Approximate values from a learned model for real and hypothetical materials (not calculations).

Within ML-r2SCAN+rVV10 shifted to the HSE06 gap, monoclinic PuTl2AsS4 (P2/m) is found to have a birefringence Δn at long wavelengths of 0.136.